Estimates, from a fitted model

# ML-estimated longitudinal wave velocity [km/s]; ML-estimated bulk modulus B [GPa]; ML-estimated volume per atom [Å³]
Dy4S5, 4.6 92 22
Ge0.9SeSb0.1, 3.0 28.5 25
Ca3GaN3, 6.7 92 16.2
LaNi2PN4, 6.9 161 11.4
InAsO4, 5.3 88 12.8
Mg2Si0.79Sn0.2P0.009As0.001, 6.9 52 22
Hf3SiC2, 5.7 197 14.3
monoclinic KH2SNO3 (P21/c, monoclinic), 4.0 21.4 12.6
WCl4, 2.7 19.0 24
Ge0.3Si0.7C1.017Al0.015, 11 207 10.9
Hf3AlNCl, 4.8 146 16.9
K8Zn11.92Cu6.08Sb28, 3.3 36.6 28
Cs2GeN2, 3.1 31.4 24
tetragonal In0.5Ga1.5HgSe4 (I-4, tetragonal), 3.2 39.0 26
RbPrCl4, 3.3 24.6 29
TiFeSb, 5.2 114 17.6
Gd0.99Sm0.01, 2.9 37.7 33
HfInTe3, 2.7 27.2 32
BrCs0.8Rb0.2, 2.5 15.6 40
CrAgCS4, 4.1 36.4 18.9
MnPt2, 4.4 202 14.7
Cr2Rh0.96Zn0.04N, 6.4 226 11.0
VSi, 8.0 176 13.2
AlCF2, 6.9 51 11.3